Neural-network predictions for materials that may not exist (not first-principles results):

Y2MgRh4Ge3 (yttrium magnesium rhodium germanide) (space group Cm, no. 8) by ML-r²SCAN → imaginary part of the dielectric constant due to interband transitions at 3 eV 11
BaSiP2 (space group I-42d) by ML-r²SCAN+rVV10 → density of states effective mass of holes 0.5 m₀
Er3Cu4Si12 (space group Cmce) by ML-r²SCAN → ρλ 30 ×10⁻¹⁶ Ω m²
Na2Y2Ru2O9 (sodium yttrium ruthenium oxide) (space group P-1, no. 2) by ML-r²SCAN → maximum local magnetic moment 1.4 μB
Ba2Ca2ZrNi10B2P4 (space group P-6m2, no. 187) by ML-r²SCAN → bulk modulus of elasticity 107 GPa
Zr35Ti7Sb4W5 (space group Cmm2) by ML-r²SCAN → figure of merit ρλ along the optimal transport axis 20 ×10⁻¹⁶ Ω m²
Sr3HfSe5 (space group P21/c) by ML-r²SCAN → mass per unit volume 5.4 g/cm^3
CoNbS4 (cobalt niobium sulfide) (space group Cm, no. 8) by ML-r²SCAN+rVV10 → E_coh 4.8 eV atom⁻¹
KAgBeSiS4 (space group P31, no. 144), Ni_Ag by ML-r²SCAN, against HSE06's band edges → deepest defect level measured from the nearest band edge 1.3 eV
Sc-Y compound ScY (space group Pnma, no. 62) by ML-r²SCAN → characteristic Debye temperature Θ 305 K
Y-Ni-Pt compound YNi2Pt (space group P4/mmm, no. 123) by ML-r²SCAN → elastic constant C13 113 GPa
Ag2Mg2O3 (silver magnesium oxide) (space group R-3m, no. 166) by ML-r²SCAN → amorphous limit of the lattice thermal conductivity 1.2 W/(m·K)
YMg2Be5Al7VIr2 (space group Amm2) by ML-r²SCAN → solar absorptance of an opaque sample 42 %
BaSn2O4 (space group C2) by ML-r²SCAN+rVV10 → electron effective mass for density of states calculations 1.7 m₀
Cd3In2S6 (cadmium indium sulfide) (space group Pnma, no. 62) by ML-r²SCAN+rVV10 shifted to the HSE06 gap → predicted energy difference ΔE (absorption onset minus band gap) 0.14 eV
Mg3Ga2P4 (magnesium gallium phosphide) (space group C2/c, no. 15), at T = 300 K by ML-r²SCAN → C_V 1.9 MJ/(m³ K)
cubic ZrOS(110)/monoclinic LaTaO4(001) junction by ML-r²SCAN+rVV10 → minimum interfacial distance 2.1 Å
Rb2Sn(OH)6 (space group P-3, no. 147) by ML-r²SCAN+rVV10 → universal anisotropic index 0.9
Ti-Fe-V compound Ti2Fe2V (space group Cmmm, no. 65) by ML-r²SCAN → minimum plasma frequency 3.2 eV
ScZnCrRh9 (space group R3m) by ML-r²SCAN → transport spin polarization -2 %
SrCuSeBr(100) surface (space group P4/nmm, no. 129) by ML-r²SCAN → predicted energy gap at the surface 1.5 eV
Ba2Ca3Hf5Si5 (barium calcium hafnium silicide) (space group P-6m2, no. 187) by ML-r²SCAN → reflectivity at the dip 40 %
Rh-Ag compound RhAg15 (space group P-6m2, no. 187) by ML-r²SCAN → lowest volume plasmon energy E_p 8 eV
CsK2BO3 (space group Pmmn, no. 59) by ML-r²SCAN shifted to the HSE06 gap → index of refraction for c-polarized light (589 nm) 1.6
MgSn(BO3)2 (space group R-3), Si on B's site by ML-HSE (remark: further charges may be stable) → donor level (+1/0) below E_c 1.3 eV
HfOs/AlGaN2(000-1) Schottky junction by ML-r²SCAN with HSE06 band edges (remark: this method failed a lab check) → E_F − E_v at the interface 2.4 eV
Zn-In-Ag compound Zn3In3Ag16 (space group Pm, no. 6) by ML-r²SCAN → solar absorptance of an opaque sample 17 %
Mg-Zn-Ga-Sn compound Mg9Zn10Ga6Sn5 (space group P6/mmm, no. 191) by ML-r²SCAN → ρλ 17 ×10⁻¹⁶ Ω m²
Li24Sn12AsN23 (space group P1, no. 1), V_N⁰ by ML-r²SCAN → M_tot(with vacancy) − M_tot(pristine) 0.57 μB
Zr-Mn-Bi compound Zr4MnBi2 (space group I4/mcm, no. 140) by ML-r²SCAN → optical reflectivity R at 650 nm 50 %
Au8GaC5 (gold gallium carbide) (space group R-3m, no. 166) by ML-r²SCAN (remark: probably metallic, and in good metals electrons carry most of the heat) → amorphous limit of the lattice thermal conductivity 0.56 W/(m·K)
Mg4AgSb3 (magnesium silver antimonide) (space group R3m, no. 160) by ML-r²SCAN+rVV10 → volume per atom 27 Å^3/atom